Estimates, from a fitted model

ML-estimated formation enthalpy [eV/atom]
Sr2S, -1.61
Tl2PdF6, -1.77
HfAu2, -0.60
Lu4Ga3IO10, -3.06
HoRu6O8, -1.35
MgPt2, -0.60
TiV2O7, -2.61
Li2TiBr6 (Fm-3m), -1.55